These calculated values have been blurred a little, so none is exact.

As for the lanthanum gallate/barium titanate heterojunction on a (001) BaTiO3 substrate, the hole barrier from the first layer into the second with approximate dielectric-dependent hybrid + SOC comes out at about -0.25 eV.
Using approximate dielectric-dependent hybrid + SOC, we find that the hole barrier from the first layer into the second for the SrSn0.75Zr0.25O3/potassium tantalate heterojunction on a (001) KTaO3 substrate is -0.61 eV.
With approximate dielectric-dependent hybrid + SOC, the hole barrier from the first layer into the second for the strontium hafnate/KSb0.5Nb0.5O3 heterojunction on a (001) SrHfO3 substrate is -0.38 eV.
The approximate dielectric-dependent hybrid + SOC value of the hole barrier from the first layer into the second for the barium titanate/bismuth scandate heterojunction on a (001) BaTiO3 substrate is about -0.8 eV.
